Neural-network predictions for possibly hypothetical materials (not first-principles results).

| Compound | Space group | System | Method | Remark | (+1/0) thermodynamic transition level above the valence band edge [eV] |
|---|---|---|---|---|---|
| orthorhombic WPdTiBrO5 | Pnma | point defect V_O | ML-hybrid DFT (HSE06) | further charges may be stable | 0.96 |
| orthorhombic Al3PSe3 | Cmc21 | point defect P_Se | ML-hybrid DFT (HSE06) | further charges may be stable | 0.33 |
| trigonal magnesium hafnate | P-31m | point defect N_O | ML-DD-RSH-CAM | further charges may be stable | 2.67 |
| orthorhombic rubidium perrhenate | Pbcn | point defect Re_Rb | ML-r2SCAN with HSE06 band edges | further charges may be stable | 4.00 |
| ScFeSe3 | R-3 | Se vacancy | ML-r2SCAN+rVV10 with HSE06 band edges | further charges may be stable | 0.93 |
| cubic PtGeTe | P213 | point defect Ta_Pt | ML-r2SCAN+rVV10 with HSE06 band edges | further charges may be stable | 0.36 |
| rhombohedral beryllium selenide | R3m | point defect Be_Se | ML-r2SCAN with HSE06 band edges | further charges may be stable | 2.00 |
| Bi12GeO20 | I23 | Cl on O's site | ML-hybrid DFT (HSE06) | further charges may be stable | 3.41 |
| orthorhombic SrSi6N8 | Imm2 | point defect O_N | ML-hybrid DFT (HSE06) | further charges may be stable | 4.08 |
| Ce2YZrCuS7 | P-1 | interstitial S | ML-r2SCAN+rVV10 with HSE06 band edges | further charges may be stable | 0.48 |
| trigonal MoPtCaO6 | P312 | point defect N_O | ML-r2SCAN with HSE06 band edges | further charges may be stable | 0.63 |
| trigonal Bi2Mg2Ba | P-3m1 | point defect Si_Bi | ML-hybrid DFT (HSE06) | further charges may be stable | 0.01 |
| half-Heusler NiYSb | - | point defect O_Sb | ML-r2SCAN with HSE06 band edges | further charges may be stable | 0.07 |
| MgV2O6 | C2/m | V on Mg's site | ML-DD-RSH-CAM | further charges may be stable | 3.23 |
| Sr2ScVO6 | Fm-3m | Sr vacancy | ML-r2SCAN with HSE06 band edges | further charges may be stable | 0.71 |
| Au2O(SeO3)2 | Pba2 | S on O's site | ML-hybrid DFT (HSE06) | further charges may be stable | 0.57 |
| monoclinic InLi5S4 | P21/m | point defect Ni_Li | ML-r2SCAN with HSE06 band edges | further charges may be stable | 1.84 |
| TiSnO4 | I41md | F on O's site | ML-r2SCAN with HSE06 band edges | further charges may be stable | 3.16 |
| orthorhombic strontium sulphate | Cmcm | point defect H_S | ML-r2SCAN with HSE06 band edges | further charges may be stable | 2.92 |
| monoclinic Sr2B4Se13 | P21/c | point defect Cl_Se | ML-r2SCAN with HSE06 band edges | further charges may be stable | 0.76 |
| rhombohedral titanium disulphide | R-3m | point defect V_S | ML-r2SCAN+rVV10 with HSE06 band edges | further charges may be stable | 0.59 |
| cubic nickel orthovanadate | P4332 | point defect O_i | ML-hybrid DFT (HSE06) | further charges may be stable | 1.07 |
| orthorhombic PbSiS3 | Pbam | point defect Nb_Si | ML-hybrid DFT (HSE06) | further charges may be stable | 1.32 |
| orthorhombic W2Y2LaN7 | Cmc21 | point defect Co_La | ML-r2SCAN with HSE06 band edges | further charges may be stable | 0.49 |
| rhombohedral Ga3O7P | R3m | point defect H_i | ML-hybrid DFT (HSE06) | further charges may be stable | 5.05 |
| monoclinic Bi2AsS2 | C2/m | point defect Cl_S | ML-DD-RSH-CAM | further charges may be stable | 0.60 |
| cubic strontium monoselenide | Fm-3m | point defect Br_Se | ML-r2SCAN+rVV10 with HSE06 band edges | further charges may be stable | 3.02 |
| monoclinic HfKS2F | P21/m | point defect I_S | ML-r2SCAN with HSE06 band edges | further charges may be stable | 2.64 |
| orthorhombic Nb2UNa2TeO12 | Ama2 | point defect U_i | ML-DD-RSH-CAM | further charges may be stable | 4.42 |
| monoclinic lithium aluminum nitride | P21/c | point defect V_N | ML-DD-RSH-CAM | further charges may be stable | 4.37 |
| BaGa2Ge2O8 | P21/c | Co on Ga's site | ML-hybrid DFT (HSE06) | further charges may be stable | 1.11 |
| AlAs | F-43m | In on As's site | ML-r2SCAN with HSE06 band edges | further charges may be stable | 0.69 |